Approximate values from a learned model for known or invented materials (not simulated directly)

When Mo2B on Ga2AsSb(001) is calculated with ML-r²SCAN with HSE06 band edges (remark: this method failed a lab check), the Φ_Bn is 0.14 eV.
We ran ML-r²SCAN+rVV10 on P4/mmm FePd(001) on R-3m CdCl2(0001) (remark: this method failed a lab check) and found that its W_sep is 0.60 J m-2.
When amorphous Si86Sc14 oxynitride with 24% N is calculated with an ML model of a learned potential, the ρ is 2.61 g/cm³.
When yttrium substituting for magnesium (Y_Mg) in α-Mg3Sb2 (defect formation energy minimized over growth conditions) is calculated with ML-r²SCAN+rVV10 with HSE06 band edges (remark: further charges may be stable), the defect formation energy at mid-gap is 0.15 eV.